Estimates from a network trained on simulations for possibly hypothetical materials (not first-principles results):

ML-HSE06 on a learned potential's paths run on yttrium oxytungstate [C2/c], Y vacancy diffusion, ion charge: 2, path: the easiest finished: diffusion energy barrier = 2.08 eV
ML-r²SCAN on a learned potential's paths run on SnTa2O6 [C2/c], Sn migration by the vacancy mechanism, charge: 2, path: the easiest finished: diffusion energy barrier = 1.48 eV
ML-r²SCAN on a learned potential's paths run on CuBaF4 [I4/mcm], F vacancy diffusion, ion charge: -1, path: the easiest finished: diffusion energy barrier = 0.14 eV
ML-r²SCAN+rVV10 on a learned potential's paths run on Y3In5S12 [P21/m], In migration by the interstitial mechanism, charge: 1, path: the easiest finished: diffusion energy barrier = 1.01 eV
ML-r²SCAN on a learned potential's paths run on Cd3Pd2 [C2/m], Pd_i migration, path: the easiest finished: diffusion energy barrier = 0.52 eV
ML-r²SCAN on a learned potential's paths run on W2UNa2O10 [P-1], U_i migration, ion charge: -1, path: the easiest finished: diffusion energy barrier = 1.77 eV
ML-HSE06 on a learned potential's paths run on Ba3Ti2O7 [I4/mmm], O migration by the vacancy mechanism, charge: -2, path: the easiest finished: diffusion energy barrier = 0.68 eV
ML-r²SCAN on a learned potential's paths run on TiMgCu2Se4 [I-42m], Mg vacancy diffusion, ion charge: 2, path: the easiest finished: diffusion energy barrier = 0.72 eV